MgAu3Al5 in C2/c by ML-r2SCAN -> E_f -0.48 eV atom⁻¹
β-(In0.25Ga0.75)2O3–β-(Al0.25Ga0.75)2O3 heterointerface on β-Ga2O3(010) by an ML model of a dielectric-dependent hybrid + spin-orbit coupling (remark: this method failed a lab check) -> conduction-band edge of β-Al0.5Ga1.5O3 above that of β-In0.5Ga1.5O3 0.97 eV
MgSeTe (62.5% Te)–MgSTe (68.75% Te) heterointerface on CdTe(001) by ML-HSE06 + spin-orbit coupling (remark: this method failed a lab check) -> valence-band edge of MgSe0.375Te0.625 above that of MgS0.3125Te0.6875 -0.09 eV
BaRh2O in Fm-3m, (110) surface by ML-r2SCAN -> ΔE_ads(CH3) at the r²SCAN level 0.32 eV
YIr on AlGaN2(000-1) by ML-r²SCAN with HSE06 band edges (remark: this method failed a lab check) -> n-type Schottky barrier height 1.99 eV
Cu2Ni2AgPbO8 in R-3 by ML-r2SCAN -> incompressibility 167 GPa
amorphous Si62Y20Al18 oxynitride with 38% N by an ML model of a learned potential -> mass density (ρ) 3.32 g/cm³
La4Y2Zn24Cu3 in P3m1, trigonal, V(Cu)^×, Cu-rich limit by ML-r2SCAN -> ΔEf 0.72 eV
Sr2LaMg6In2Sn6Au in I4/mmm, tetragonal by ML-r2SCAN -> bare plasma frequency ωpl 3.20 eV
Ta(110) on ReB2(10−10) (rhenium diboride structure) by ML-r²SCAN+rVV10 (remark: this method failed a lab check) -> work of separation 5.76 J/m²
RhZnGe in P42/mmc, tetragonal by ML-r2SCAN -> E_f -0.35 eV atom⁻¹
La4BiTeS2 in Imma, orthorhombic by ML-HSE06 -> estimated band gap 0.00 eV
Sr2V2O7 in P2, monoclinic by ML-HSE06 -> high-frequency dielectric constant ε∞ 3.31
ZrGe2O6 in Pbam, orthorhombic, F(O) by ML-HSE06 (remark: further charges may be stable) -> (+1/0) defect level above the top of the valence band 4.35 eV
Y4ZrGa3 in P-31m, trigonal by ML-r2SCAN -> estimated band gap 0.00 eV
SmScHgTl in F-43m, cubic, mercury–thallium anti-site defect pair, charge: 0 by ML-r2SCAN -> formation energy of a close antisite pair -0.04 eV